Estimates from a network trained on simulations.

Calculations on amorphous Sc53Ti33Hf14 oxide with ML-r2SCAN+rVV10 (remark: a learned potential made the glass) yield a formation energy of -3.6 eV/atom. Calculations on the sulfur–selenium anti-site defect pair in ordered MoSe1.5S0.5 in P3m1 (charge: 0) with ML-r2SCAN+rVV10 yield an energy to exchange two nearby atoms of -0.1 eV. Calculations on the (010) surface of Co2NiAu in Cmcm with ML-r2SCAN meta-GGA yield a work function of 4.9 eV. Calculations on the Sr2AsI (0001) surface in R-3m with ML-r2SCAN+rVV10 yield an ionization potential of 4.8 eV.